Surrogate-model predictions

When hexagonal Nb4AlC3(0001) on top of AlB2-type yttrium disilicide (11-20) is calculated with ML-r²SCAN+rVV10, the interfacial work of separation is 3.21 J m-2. When Pm-3m Ti3AlN(110) on Pnma LaInO3(110) is calculated with ML-r²SCAN+rVV10 (remark: this method failed a lab check: work of separation), the interfacial work of separation is 3.4 J m-2.